Values estimated by a neural network (not first-principles results)

| crystal | space group | system | theory | result |
|---|---|---|---|---|
| F7 Pu1 Zr1 | P21, monoclinic | - | ML-r²SCAN+U | hole density of states mass 33 m_e |
| CaGe(AlO3)2 | R-3 | - | ML-r2SCAN meta-GGA | reflectance below the gap 0.07 |
| Ca2 P1 Rh1 | Amm2, orthorhombic | - | ML-r2SCAN meta-GGA | interband ε2 (2 eV) 15 |
| Be4 Pd3 Pt2 | I4/mmm, tetragonal | - | ML-r2SCAN meta-GGA | interband ε2 (5 eV) 6.2 |
| Pd4 Sb1 | P-421c, tetragonal | - | ML-r2SCAN meta-GGA | width of hyperbolic range 0.00 eV |
| La3BiPO | P21/m | - | ML-r2SCAN meta-GGA | reflectance (450 nm) 33 % |
| Ba2 Bi1 O12 Rb1 Ti4 | Amm2, orthorhombic | - | ML-r2SCAN meta-GGA | density 5.9 g/cm³ |
| Co3 In4 Mn1 Ni7 | I-42m, tetragonal | - | ML-r2SCAN meta-GGA | Young's modulus 150 GPa |
| In0.625Al0.375As/InP0.5Sb0.5 on GaSb(110) | - | - | ML-HSE06 + spin-orbit coupling | estimated second layer's gap 0.50 eV |
| Cs4Li2Ag3Bi2Sb | P-3m1 | - | ML-r2SCAN meta-GGA | distance to the next conduction band 0.4 eV |
| I24 Pb13 | P-3, trigonal | - | ML-r²SCAN+rVV10 | cohesive energy 2.7 eV/atom |
| F9 Mo1 O1 Sb1 | P21/c, monoclinic | - | ML-r²SCAN+rVV10 | vibrational free energy (1000 K) -280 meV/atom |
| P63/mmc Sm(0001) on P42/mnm SnO2(100) | - | - | ML-r²SCAN+rVV10 | shortest distance across 2.2 Å |
| trigonal Li2CeP2(0001) deposited on cubic NaBr(100) | - | - | ML-r²SCAN+rVV10 | shortest distance across 2.7 Å |
| manganese(IV) oxide | C2/m, monoclinic | absolute temperature 300 K | ML-r²SCAN+U | lattice thermal conductivity 58 W/(m K) |
| Cu1 Fe7 La3 V1 | P-43m, cubic | - | ML-r2SCAN meta-GGA | universal anisotropy index 0.4 |
| Bi1 In1 La2 Na1 O8 Ti1 | C2/c, monoclinic | - | ML-r²SCAN+U | estimated gap slope with log volume 1.3 eV |
| Ga1 In1 Pd1 Sr1 | R3m, rhombohedral | - | ML-r2SCAN meta-GGA | wavelength (dip in reflectance) 432 nm |
| Bi1 Nb1 O6 Sr1 | P-31c, trigonal | - | ML-r2SCAN meta-GGA | elastic constant (C44) 34 GPa |
| ordered MgIn0.5Ga0.5 | P4/mmm, tetragonal | - | ML-r2SCAN meta-GGA | reflectance (650 nm) 73 % |
| Al1 Ge2 Mn2 | P63/mmc, hexagonal | - | ML-r2SCAN meta-GGA | colour CIELAB (L*) 77 |
| Tl2Cr2GeSe6 | C2/m | - | ML-r²SCAN+rVV10 shifted to the HSE06 gap | birefringence at long wavelengths 0.24 |
| Bi7 La1 O24 Tl8 | I-4, tetragonal | absolute temperature 300 K | ML-r2SCAN meta-GGA | lattice thermal diffusivity 0.5 mm²/s |
| As2 Cs9 K6 La6 Np3 Se24 | P-1, triclinic | - | ML-r²SCAN+rVV10 | electron density of states mass 10 m_e |